Values estimated by a neural network:

- ZrTeSe<sub>4</sub> (P2/m, monoclinic): ML-r2SCAN+rVV10 and r2SCAN total infrared intensity 4115 km/mol
- ZnNi<sub>9</sub>O<sub>10</sub> (P-1, triclinic): ML-r2SCAN+U and HSE06 total infrared intensity 10971 km/mol
- Li<sub>3</sub>La<sub>3</sub>BiO<sub>11</sub> (Pmn2<sub>1</sub>, orthorhombic): ML-r2SCAN total infrared intensity 11814 km/mol
- Tl<sub>2</sub>ZnSiTe<sub>4</sub> (I-42m, tetragonal): ML-r2SCAN total infrared intensity 1659 km/mol
- LiNb<sub>3</sub>O<sub>8</sub> (P2<sub>1</sub>/m, monoclinic): ML-r2SCAN total infrared intensity 19290 km/mol
- BaRa<sub>2</sub>Ti<sub>2</sub>H<sub>14</sub> (I4/mmm, tetragonal): ML-r2SCAN total infrared intensity 28733 km/mol
- Cs<sub>2</sub>SnSe<sub>4</sub> (C2/m, monoclinic): ML-r2SCAN+rVV10 and r2SCAN total infrared intensity 568 km/mol
- BaNbCl<sub>7</sub> (P2<sub>1</sub>/m, monoclinic): ML-r2SCAN total infrared intensity 2090 km/mol
- LiVP<sub>2</sub>O<sub>7</sub> (P2<sub>1</sub>, monoclinic): ML-r2SCAN+U and HSE06 total infrared intensity 9933 km/mol
- Zn<sub>2</sub>WO<sub>5</sub> (P2<sub>1</sub>/c, monoclinic): ML-r2SCAN+rVV10 and r2SCAN total infrared intensity 7352 km/mol
- NaLaS<sub>2</sub> (R-3m, rhombohedral): ML-r2SCAN total infrared intensity 1659 km/mol
- HgSr<sub>2</sub>Hf<sub>2</sub>O<sub>7</sub> (I4/mmm, tetragonal): ML-r2SCAN total infrared intensity 12156 km/mol
- PuSb<sub>4</sub>Br<sub>2</sub> (C2, monoclinic): ML-r2SCAN+rVV10 and r2SCAN total infrared intensity 778 km/mol
- Sr<sub>3</sub>Zr<sub>3</sub>TaF<sub>21</sub> (C2/c, monoclinic): ML-r2SCAN total infrared intensity 8831 km/mol
- Y<sub>7</sub>Mn<sub>4</sub>CoMo<sub>3</sub>O<sub>23</sub> (Cm, monoclinic): ML-r2SCAN+U and HSE06 total infrared intensity 32850 km/mol
- O (P3221): ML-r2SCAN+rVV10 and r2SCAN total infrared intensity 662 km/mol